Machine-learning estimates, not calculations

At the ML-predicted DFT-HSE06 level, the (Ta<sub>Hf</sub>–Be<sub>Hf</sub>) defect complex in monoclinic HfO<sub>2</sub> (remark: shallow levels aren't counted) shows a (-3/-2) CTL below the CBM of 0.15 eV.